Task: estimate the ML-r²SCAN+rVV10 result for amorphous Hf61Al31Ba8 oxide (remark: a learned potential made the glass).
Answer: Young's modulus 133 GPa

Task: estimate the ML-HSE06 result for an O interstitial in YBi7W2Te2O24 in P1, triclinic (remark: further charges may be stable).
Answer: transition level above valence band (+1/0) 1.08 eV